Estimated by a model fitted to DFT

Pm-3n Nb3Au(100) on Pm-3m YZn(110) by estimated r²SCAN+rVV10 -> work of separation W_sep 3.27 J/m2
P42/mnm RuO2(100) on F-43m InSb(100) by estimated r²SCAN+rVV10 (remark: this method failed a lab check: work of separation) -> work of separation W_sep 1.31 J/m2
film of tetragonal titanium trialuminide (112) on orthorhombic rhodium(III) oxide (010) by estimated r²SCAN+rVV10 (remark: this method failed a lab check: work of separation) -> work of separation W_sep 3.89 J/m2
Pnma LaGaO3(001) on Fm-3m Mg2Ge(110) by estimated r²SCAN+rVV10 -> work of separation W_sep 1.65 J/m2
Fm-3m LaSe(100) on R-3c Ti2O3(0001) by estimated r²SCAN+rVV10 -> work of separation W_sep 1.58 J/m2
Fdd2 PtF4(010) on R3m MoS2(0001) by estimated r²SCAN+rVV10 -> work of separation W_sep 0.4 J/m2
film of scheelite calcium tungstate (101) on monoclinic lanthanum niobate (110) by estimated r²SCAN+rVV10 -> work of separation W_sep 2.1 J/m2
film of stannite Cu2CdGeTe4(103) on hexagonal molybdenum disulfide (0001) by estimated r²SCAN+rVV10 -> work of separation W_sep 0.23 J/m2